Rough figures, taken from calculations and perturbed at random.

Evaluating the energy of the lowest-lying structure found with net charge -4 and pair distance 4.94 Å, referenced to the closest pair for C replacing O neighboring Mg replacing Hf (C(O)–Mg(Hf)) in o-hafnium(IV) oxide (Pca21) with approximate r2SCAN meta-GGA gives about -0.4 eV.
We report the approximate r2SCAN meta-GGA energy of the lowest-lying structure found with net charge -2 and pair distance 4.76 Å, referenced to the closest pair for Al replacing Sn neighboring Al replacing Sn (Al(Sn)–Al(Sn)) in cassiterite (tin(IV) oxide) as about -0.13 eV.
The value we adopt for the approximate r2SCAN meta-GGA energy of the lowest-lying structure found with net charge -2 and pair distance 3.61 Å, referenced to the closest pair of Mg on B's site next to Mg on B's site in BN (F-43m) is -0.21 eV.
We consider N replacing O neighboring Y replacing Hf (N(O)–Y(Hf)) in hafnium(IV) oxide (Pca21), for which the approximate r2SCAN meta-GGA energy of the lowest-lying structure found with net charge -2 and pair distance 4.42 Å, referenced to the closest pair is -0.48 eV.
For Ca replacing Al neighboring N replacing O (Ca(Al)–N(O)) in α-aluminum(III) oxide, the energy of the lowest-lying structure found with net charge -2 and pair distance 3.22 Å, referenced to the closest pair expected from approximate r2SCAN meta-GGA is about -0.82 eV.
The entry for Al replacing Si neighboring F replacing O (Al(Si)–F(O)) in zircon-type ZrSiO4 records the approximate r2SCAN meta-GGA energy of the lowest-lying structure found with net charge 0 and pair distance 3.32 Å, referenced to the closest pair as 0.83 eV.
Modelling F replacing O neighboring Hf replacing Y (F(O)–Hf(Y)) in C-type yttrium sesquioxide with approximate r2SCAN meta-GGA, one finds that the energy of the lowest-lying structure found with net charge +2 and pair distance 4.5 Å, referenced to the closest pair is about -0.47 eV.
The approximate r2SCAN meta-GGA result for the energy of the lowest-lying structure found with net charge +3 and pair distance 4.31 Å, referenced to the closest pair of Ti replacing In neighboring an O vacancy defect (Ti(In)–Vac(O)) in bixbyite diindium trioxide is 0.11 eV.
Using approximate r2SCAN meta-GGA, we find that the energy of the lowest-lying structure found with net charge +1 and pair distance 4.51 Å, referenced to the closest pair for Al replacing Ga neighboring Sn replacing Ga (Al(Ga)–Sn(Ga)) in indium gallium zinc oxide (P2/m, modeled as an ordered alloy) is 0.0 eV.
Our approximate r2SCAN meta-GGA estimate of the energy of the lowest-lying structure found with net charge +1 and pair distance 4.36 Å, referenced to the closest pair for N replacing C neighboring antisite Si on the C sublattice (N(C)–Si(C)) in 4H-carborundum is about 0.0 eV.
We report the approximate r2SCAN meta-GGA energy of the lowest-lying structure found with net charge 0 and pair distance 4.74 Å, referenced to the closest pair for F on O's site next to Y on Hf's site in HfZrO4 (Pc, an ordered alloy) as 0.5 eV.
In approximate r2SCAN meta-GGA, the energy of the lowest-lying structure found with net charge +3 and pair distance 4.34 Å, referenced to the closest pair associated with F on O's site next to a vacancy of O in alpha-Al2O3 (R-3c) is about -0.15 eV.
Note that the approximate r2SCAN meta-GGA energy of the lowest-lying structure found with net charge 0 and pair distance 4.34 Å, referenced to the closest pair for N on O's site next to Ti on In's site in bixbyite In2O3 (Ia-3) is about 0.0 eV.
Within approximate r2SCAN meta-GGA, the energy of the lowest-lying structure found with net charge +2 and pair distance 4.37 Å, referenced to the closest pair for O replacing N neighboring O replacing N (O(N)–O(N)) in wurtzite aluminium nitride (P63mc) comes to -0.16 eV.
